{"formula": "glassy (HfO2)0.65(TiO2)0.25(ZrO2)0.1", "xc": "ML-r2SCAN+rVV10", "remark": "a learned potential made the glass", "density [g/cm³]": 7.83}
{"formula": "CsPbI5", "sg": "Imma", "xc": "ML-r²SCAN", "energy of formation [eV per atom]": -0.80}
{"formula": "InScIrO6", "sg": "P-31c", "xc": "ML-HSE", "predicted band gap [eV]": 1.68}
{"formula": "Ni2TaN3", "sg": "Cmc21", "case": "Ni_N defect", "xc": "ML-HSE", "remark": "further charges may be stable", "transition level above valence band (+1/0) [eV]": 1.00}
{"formula": "NiSc6S6", "sg": "R-3", "xc": "ML-r²SCAN", "plasma energy in r2SCAN [eV]": 2.04}
{"formula": "MnCu5Ni41Pt21", "sg": "P-6m2", "xc": "ML-r²SCAN", "energy of formation [eV per atom]": -0.08}
{"formula": "rhodium in copper at 700 K", "xc": "ML-r²SCAN", "free energy of segregation to grain boundaries [eV]": -0.13}
{"formula": "ZnCdS2", "sg": "Pna21", "xc": "ML-HSE", "electronic permittivity": 5.13}
{"formula": "glassy Zr17P10Se19S54 (at.%)", "xc": "ML-r2SCAN with HSE06's shift", "remark": "a learned potential made the glass; this method failed a lab check", "predicted Tauc gap [eV]": 2.06}
{"formula": "La0.5Y0.5ScO3/PbTiO3 on AgTaO3(001)", "xc": "an ML model of a dielectric-dependent hybrid + SOC", "remark": "this method failed a lab check", "hole barrier from the first layer into the second [eV]": -1.10}
{"formula": "amorphous As4Se61Te35", "xc": "ML-r2SCAN with HSE06's shift", "remark": "a learned potential made the glass; this method failed a lab check", "predicted Tauc gap [eV]": 0.85}
{"formula": "CdMgSe2", "sg": "Pmn21", "case": "Se_Mg defect", "xc": "ML-HSE", "remark": "further charges may be stable", "transition level above valence band (+1/0) [eV]": 0.65}
{"formula": "InAs/Ga0.4375In0.5625P heterostructure on GaSb(001)", "xc": "ML-HSE06 + SOC", "remark": "this method failed a lab check", "hole barrier from the first layer into the second [eV]": 0.06}
{"formula": "KErTe2", "sg": "R-3m", "case": "Er_i defect, at the chemical potential limit most favorable to the defect", "xc": "ML-r2SCAN with HSE06 band edges", "remark": "further charges may be stable", "formation energy with Fermi level in mid gap [eV]": 1.55}
{"formula": "TiMnCoSi2", "sg": "Pm", "xc": "ML-r²SCAN", "predicted band gap [eV]": 0.00}
{"formula": "Li3Ta2O7", "sg": "P-1", "case": "(010) surface", "xc": "ML-r²SCAN", "ionization potential [eV]": 6.32}
{"formula": "Fe2GaAs3", "sg": "Imm2", "xc": "ML-r²SCAN", "predicted band gap [eV]": 0.00}
{"formula": "BaAl2Te4", "sg": "I422", "xc": "ML-r2SCAN+rVV10", "mean electron mass [electron masses]": 0.33}
{"formula": "cubic HfO2(110) with a KN3(001) overlayer", "xc": "ML-r2SCAN+rVV10 with HSE06 band edges", "valence offset (film less substrate) [eV]": 0.31}
{"formula": "amorphous Zn61Mg21Sn9Al9 oxide", "xc": "ML-r2SCAN+rVV10", "remark": "a learned potential made the glass", "Young's modulus [GPa]": 107}
{"formula": "RuO2(110)/BeS(110) stack", "xc": "ML-r2SCAN+rVV10 with HSE06 band edges", "remark": "this method failed a lab check", "electron barrier [eV]": 2.75}
{"formula": "K11Cd2Sb5", "sg": "P-1", "xc": "ML-r2SCAN+rVV10", "hole mass [m_e]": 4.8}
{"formula": "SnNi6Zn6", "sg": "Immm", "case": "(010) surface plane", "xc": "an ML model of the study of adsorption in HSE06+D4 (starting from r2SCAN's structures)", "adsorption energy of H2O by HSE06+D4 [eV]": -0.56}
{"formula": "LuNi4Ga9Si6", "sg": "P42/nmc", "xc": "ML-HSE", "predicted band gap [eV]": 0.00}